Estimates for ideal, clean interfaces

Within ML-r2SCAN+rVV10, PdHg (101) on Rb2Se3 (110) (remark: this method failed a lab check: work of separation) is found to have a work of separation of 0.63 J/m².

Within ML-r2SCAN+rVV10, Pm-3m NdCd(110) on Cmcm Zr3AlN(010) is found to have a work of separation of 2.65 J/m².

P63/mmc Mg(0001) on Fm-3m NaI(110) was studied in ML-r2SCAN+rVV10 (remark: this method failed a lab check: work of separation), where its work of separation equals 0.23 J/m².

Within ML-r2SCAN+rVV10, Nb2Se (100) on Rh (111) is found to have a work of separation of 3.38 J/m².

Within ML-r2SCAN+rVV10, CaTi2O4 (001) on MoP (0001) is found to have a work of separation of 3.12 J/m².

Within ML-r2SCAN+rVV10, Ni (111) on BiInO3 (010) (remark: this method failed a lab check: work of separation) is found to have a work of separation of 1.82 J/m².

ScSb (100) on K2Te (111) was studied in ML-r2SCAN+rVV10 (remark: this method failed a lab check: work of separation), where its work of separation equals 0.26 J/m².

P4/mmm MnPd(001) on Fddd TiSi2(010) was studied in ML-r2SCAN+rVV10, where its work of separation equals 3.14 J/m².

Pbam Ti9Se2(010) on P-3m1 Nd2O2Se(01-11) was studied in ML-r2SCAN+rVV10 (remark: this method failed a lab check: work of separation), where its work of separation equals 1.29 J/m².

Cu (111)/KBr (001) (rock salt type) was studied in ML-r2SCAN+rVV10 (remark: this method failed a lab check: a work of adhesion's change between two substrates), where its work of separation equals 0.41 J/m².

Within ML-r2SCAN+rVV10, I-42m Cu2HgGeS4(110) on Pna21 CdP2(110) is found to have a work of separation of 0.63 J/m².

Within ML-r2SCAN+rVV10, SrPd5 (10-10) on PrBr3 (10-10) (remark: this method failed a lab check: work of separation) is found to have a work of separation of 0.67 J/m².

LaInO3 (110) on Mg2GeO4 (111) was studied in ML-r2SCAN+rVV10, where its work of separation equals 2.8 J/m².

Ta3Al2C (100) on K2SnCl6 (100) was studied in ML-r2SCAN+rVV10 (remark: this method failed a lab check: work of separation), where its work of separation equals 1.28 J/m².

V8N (100) on VN (100) was studied in ML-r2SCAN+rVV10, where its work of separation equals 4.53 J/m².

BaGeF6 (10-10) on KI (110) was studied in ML-r2SCAN+rVV10, where its work of separation equals 0.39 J/m².

Ir (111) on Sr3SiO (010) was studied in ML-r2SCAN+rVV10 (remark: this method failed a lab check: work of separation), where its work of separation equals 2.11 J/m².

rock-salt NbN (100) on Ti9Se2 (100) was studied in ML-r2SCAN+rVV10, where its work of separation equals 3.7 J/m².

Within ML-r2SCAN+rVV10, WN (0001) on CuInTe2 (110) (remark: this method failed a lab check: work of separation) is found to have a work of separation of 2.26 J/m².

Within ML-r2SCAN+rVV10, AlAs (110) on CaF2 (110) is found to have a work of separation of 1.17 J/m².

Within ML-r2SCAN+rVV10, NdZn (110) on BiI3 (0001) (remark: this method failed a lab check: work of separation) is found to have a work of separation of 1.03 J/m².

Ta (110)/PbWO4 (001) (scheelite type) was studied in ML-r2SCAN+rVV10 (remark: this method failed a lab check: a work of adhesion's change between two substrates), where its work of separation equals 1.87 J/m².

Ag(111) on Nb-ended NbB2(0001) (aluminium diboride structure) was studied in ML-r2SCAN+rVV10 (remark: this method has passed no lab check, and failed one on pairs that react), where its work of separation equals 3.29 J/m².

V3B2 (201) on WC (10-10) was studied in ML-r2SCAN+rVV10, where its work of separation equals 5.58 J/m².